Values estimated by a neural network for possibly hypothetical materials (not calculations).

## cubic zinc(II) selenide (F-43m), Br on the Se site
ML-r²SCAN with HSE06 band edges results
remark: further charges may be stable
trap level E_t − E_v (1+/0): 2.40 eV

## Li2Se2 (R-3m), interstitial Se
ML-HSE06 results
remark: further charges may be stable
trap level E_t − E_v (1+/0): 0.39 eV